Estimates for ideal, clean interfaces

| crystal | theory | remark | ideal work of separation [J m-2] |
|---|---|---|---|
| film of A15 tungsten(111) on hexagonal zinc oxide (101̄0) | estimated r2SCAN+rVV10 | this method failed a lab check: work of separation | 2.75 |
| film of hexagonal titanium(0001) on orthorhombic BaAg₂(011) | estimated r2SCAN+rVV10 | - | 1.99 |
| film of orthorhombic Bi₂TeO₅(100) on cubic silicon(100) | estimated r2SCAN+rVV10 | - | 1.57 |
| film of orthorhombic Nb₃B₄(001) on cubic V₃Sn(100) | estimated r2SCAN+rVV10 | - | 4.46 |
| film of orthorhombic niobium monoboride (001) on orthorhombic Pd₃S(110) | estimated r2SCAN+rVV10 | - | 4.11 |
| dititanium nitride (111)/ruthenium(0001) interface | estimated r2SCAN+rVV10 | this method has passed no lab check, and failed one on pairs that react | 4.02 |
| film of cubic niobium-tin(100) on cubic Ba₃SnO(100) | estimated r2SCAN+rVV10 | - | 2.22 |
| film of cubic LaNi₂(111) on trigonal praseodymium oxysulfide (0001) | estimated r2SCAN+rVV10 | this method failed a lab check: work of separation | 1.24 |
| Cmc21 Si2N2O(110) on Pca21 HfO2(100) | estimated r2SCAN+rVV10 | - | 2.77 |
| lanthanum aluminate (101̄0)/cobalt(0001) interface | estimated r2SCAN+rVV10 | this method failed a lab check: a work of adhesion's change between two substrates | 1.24 |
| Fm-3m Pb(100) on Fm-3m VH2(111) | estimated r2SCAN+rVV10 | - | 1 |
| P6/mmm MgB2(10-11) on Fm-3m NdSe(100) | estimated r2SCAN+rVV10 | - | 1.43 |
| film of cubic silicon(110) on hexagonal sodium antimonide (0001) | estimated r2SCAN+rVV10 | - | 0.74 |
| film of hexagonal LaZn₅(101̄0) on body-centered cubic potassium(100) | estimated r2SCAN+rVV10 | - | 0.94 |
| film of rhombohedral calcium cyanamide (011̄2) on α-SrTa₂O₆(001) | estimated r2SCAN+rVV10 | - | 0.77 |
| film of body-centered cubic lithium(100) on inverse perovskite Ti₃InN(100) | estimated r2SCAN+rVV10 | - | 1.58 |